At the ML-HSE06 + spin-orbit coupling level, the In0.5Al0.5As0.9375Sb0.0625/InAsP (P fraction 0.6875) heterojunction on GaAs(001) (remark: this method failed a lab check) shows a valence band offset of In0.5Al0.5As0.9375Sb0.0625 with respect to InAs0.3125P0.6875 of 0.1 eV.
According to ML-r²SCAN+rVV10, tetragonal SrWO4 (101) covered by cubic BaSe (100) (remark: this method failed a lab check) has a work per unit area to separate the interface into two free surfaces of 0.6 J/m^2.
At the ML-r2SCAN level, a neutral Au vacancy in Au3Ir8 (C2/m) (Au-rich) shows a defect formation enthalpy ΔHf of 0.6 eV.
According to ML-HSE06, amorphous antimony-tellurium-selenium (8 at.% Sb, 53 at.% Te and 39 at.% Se) (remark: a learned potential made the glass) has an estimated band gap excluding tail states of 1.3 eV.